Surrogate-model predictions

Task: estimate the ML-r²SCAN+rVV10 result for P63/mmc LaSeF(10-12) on P4/nmm LaOF(101).
Answer: separation work 1 J m-2

Q: What does ML-r²SCAN+rVV10 give for a film of trigonal Nd2O2S(0001) on hexagonal ZnO(10-10)?
A: The separation work is 1.2 J m-2.

Task: estimate the ML-r²SCAN+rVV10 result for a film of tetragonal ThOS(001) on tetragonal MgAs4(100).
Answer: separation work 0.3 J m-2

Q: What does ML-r²SCAN+rVV10 give for R-3m LaSb5O12(10-14) on I4/mcm Ba3SiO5(112)?
A: The separation work is 0.9 J m-2.

Task: estimate the ML-r²SCAN+rVV10 result for a film of hexagonal Ti2GaN(0001) on orthorhombic MoP2(111).
Answer: separation work 4.4 J m-2

Task: estimate the ML-r²SCAN+rVV10 result for a film of tetragonal TiAl(001) on cubic PrB6(111).
Answer: separation work 3.5 J m-2

Q: What does ML-r²SCAN+rVV10 give for a film of cubic LaCd(100) on orthorhombic BaCu4S3(010) (remark: this method failed a lab check: work of separation)?
A: The separation work is 1.5 J m-2.

Task: estimate the ML-r²SCAN+rVV10 result for a film of tetragonal Cu2ZnGeTe4(100) on orthorhombic FeAs2(101).
Answer: separation work 1 J m-2

Task: estimate the ML-r²SCAN+rVV10 result for F-43m CdSe(110) on R-3c Ga2O3(0001).
Answer: separation work 0.7 J m-2

Q: What does ML-r²SCAN+rVV10 give for a film of cubic LiTl(100) on tetragonal In(101)?
A: The separation work is 1.2 J m-2.

Q: What does ML-r²SCAN+rVV10 give for a film of hexagonal Co(0001) on orthorhombic ZrSi2(021)?
A: The separation work is 3.5 J m-2.

Q: What does ML-r²SCAN+rVV10 give for I4/mmm ZrH2(101) on C2/m CuAl(001)?
A: The separation work is 2.2 J m-2.

Q: What does ML-r²SCAN+rVV10 give for a film of cubic ErMg(111) on tetragonal Nb3Si2(100)?
A: The separation work is 3.1 J m-2.

Q: What does ML-r²SCAN+rVV10 give for the interface between Re(0001) and Ni2B(101) (remark: this method has passed no lab check, and failed one on pairs that react)?
A: The ideal work of separation (W_sep) is 5.2 J m-2.

Q: What does ML-r²SCAN+rVV10 give for a film of orthorhombic MoP2(111) on hexagonal MgTe(10-10) (remark: this method failed a lab check: work of separation)?
A: The separation work is 0.8 J m-2.

Task: estimate the ML-r²SCAN+rVV10 result for a film of hexagonal Co(0001) on rhombohedral KLaO2(0001) (remark: this method failed a lab check: work of separation).
Answer: separation work 0.6 J m-2